Surrogate-model predictions

CsCl-type TbZn(110) on a tetragonal Fe2B(211) substrate by estimated r²SCAN+rVV10 -> ideal work of separation 3.2 J/m^2